Estimates only: a machine-learned model predicted what each named method would give, and no value below is a calculation or measurement. Some random noise has been added.

At the estimated DFT-r2SCAN level, the interfacial segregation energy for P occupying one Si site placed at the a-Y0.8Al0.2O1.5-on-Si(001) interface (remark: an idealized interface; a learned potential made the glass) is -0.1 eV.
Method: estimated DFT-r2SCAN; property: interface segregation energy (referenced to the dopant inside the semiconductor, negative if the best interface site attracts it); structure: an interface between Mo3Si and Si(111) containing a single Zn interstitial (remark: an idealized interface); value: about -1.2 eV.
The estimated DFT-HSE06 data give the pairing energy (positive means attraction) for neutral defects for W at an interstitial site next to B at an interstitial site in α-Ge as 2.15 eV.
Within estimated DFT-r2SCAN, the best-site segregation energy (interface minus semiconductor interior) for an interstitial Li atom at the interface of SiGe(001) with an overlayer of Ti2In5 (remark: an idealized interface) comes to about -0.9 eV.
In this work, the neutral-interstitial binding energy for one O atom in an interstitial position bound to a vacancy with three N on neighbouring lattice sites in diamond cubic Si (Fd$\bar{3}$m) at the estimated DFT-HSE06 level is about 0.7 eV.
Here the complex binding energy (neutral defects, positive if bound) for a vacancy of Ti next to Hf on Ti's site in anatase TiO2 (I41/amd) is given by estimated DFT-HSE06 as 0.1 eV.
For a complex of an interstitial platinum atom and an interstitial cobalt atom (Pt_i–Co_i) in α-quartz GeO2, we find the estimated DFT-HSE06 binding energy (positive if they attract) (between neutral defects) to be 2.5 eV.
The estimated DFT-HSE06 functional places the binding energy (positive if they attract) (between neutral defects) for the (v_{Sn}–W_{Sn}) defect complex in cassiterite (SnO2) at about 3.2 eV.
What does estimated DFT-HSE06 give for the overall cluster binding energy (all species neutral, positive when more stable than the fully separated parts) of a vacancy whose nearest neighbours include two Te and two Sb in elemental silicon? about 9.0 eV.
The estimated DFT-HSE06 data give the pair binding energy (neutral defects, positive if bound) for Li incorporated on the Ge sublattice complexed with N incorporated on the Si sublattice in zinc blende SiGe (F4̄3m, ordered mixed crystal) as 3.0 eV.
The entry for a complex of substitutional zinc on the germanium site and substitutional magnesium on the silicon site in zinc-blende SiGe (F-43m, long-range-ordered alloy) records the estimated DFT-HSE06 complex binding energy for neutral pair from neutral constituents (energy released on pairing) as 1.3 eV.
In the estimated DFT-r2SCAN description of an interstitial Sc atom located at the Si(111)/TaCr2 (relaxed from COD 1527318) boundary (remark: an idealized interface), the dopant segregation energy is about -2.0 eV.
The estimated DFT-HSE06 data give the binding energy (positive if they attract) (between neutral defects) for interstitial Mn next to interstitial Ta in diamond-cubic Ge (Fd-3m) as about 2.33 eV.
Applied to a layer of Ir(111) on a substrate of B-terminated aluminium diboride-structured TiB2(0001) with Ti at 0.22 monolayer coverage sandwiched between them (remark: this method has passed no lab check, and failed one on pairs that react), estimated r2SCAN+rVV10 gives the relaxed separation work as 4.2 J m-2.
The table lists the estimated DFT-HSE06 E_bind (neutral defects, isolated defects minus complex) for the Na-Sc pair (NaC–ScC) in C (Fd3̄m) as 4.66 eV.
The entry for the niobium-tungsten pair (Nb_i–W_i) in cuprite (cuprous oxide) records the estimated DFT-HSE06 pair binding energy (energy cost of separating the pair) for neutral defects as 1.81 eV.
Estimated DFT-HSE06 predicts the complex binding energy for neutral defects (positive means attraction) for a pair made of a substitutional Re impurity at the Ga site and the Ta interstitial in cubic GaAs to be 1.6 eV.
